Estimated by a model fitted to DFT

We ran ML-r²SCAN+rVV10 on hexagonal Zr(0001) on cubic AlSb(111)B (remark: this method failed a lab check: work of separation) and found that its work of separation is 2.9 J/m^2.

We ran ML-r²SCAN+rVV10 on Ba(110) bonded to MgO(110) (rock salt structure) (remark: this method failed a lab check: a work of adhesion's change between two substrates) and found that its work of separation is 1.4 J/m^2.

When cubic CdS(111)B on hexagonal CaAgAs(10-10) is calculated with ML-r²SCAN+rVV10, the work of separation is 1.4 J/m^2.

We ran ML-r²SCAN+rVV10 on cubic Ir(110) on rhombohedral PtCoO2(01-12) and found that its work of separation is 3.2 J/m^2.

We ran ML-r²SCAN+rVV10 on Rh(001) on Nb2C(01−12) (anti-CdI2 structure) (remark: this method has passed no lab check, and failed one on pairs that react) and found that its work of separation is 4.7 J/m^2.

We ran ML-r²SCAN+rVV10 on tetragonal WSi2(101) on hexagonal MoC(10-10) and found that its work of separation is 3.8 J/m^2.

We ran ML-r²SCAN+rVV10 on Fm-3m TiN(100) on Pnma Mg2SiO4(100) (remark: this method failed a lab check: work of separation) and found that its work of separation is 1.2 J/m^2.

We ran ML-r²SCAN+rVV10 on tetragonal NiF2(110) on hexagonal CdBr2(0001) and found that its work of separation is 0.2 J/m^2.

When P42/mnm V8N(100) on I41/amd YSi2(001) is calculated with ML-r²SCAN+rVV10, the work of separation is 4 J/m^2.

We ran ML-r²SCAN+rVV10 on tetragonal Zr3Si(100) on tetragonal Ba4Sb2O(001) (remark: this method failed a lab check: work of separation) and found that its work of separation is 1.5 J/m^2.

We ran ML-r²SCAN+rVV10 on orthorhombic PdGe(011) on hexagonal AuSn(10-10) and found that its work of separation is 1.8 J/m^2.

We ran ML-r²SCAN+rVV10 on I4/mcm CoSn2(101) on Fm-3m TaC(100) and found that its work of separation is 1.4 J/m^2.

When orthorhombic CaTi2O4(021) on tetragonal IrO2(100) is calculated with ML-r²SCAN+rVV10, the work of separation is 4.7 J/m^2.

When hexagonal Zr(10-11) on cubic MgAl2O4(110) is calculated with ML-r²SCAN+rVV10 (remark: this method failed a lab check: work of separation), the work of separation is 2.2 J/m^2.

When tetragonal Ni2B(101) on cubic ZrRu(100) is calculated with ML-r²SCAN+rVV10, the work of separation is 4.8 J/m^2.

When hexagonal Be(10-10) on cubic ThN(100) is calculated with ML-r²SCAN+rVV10, the work of separation is 2.9 J/m^2.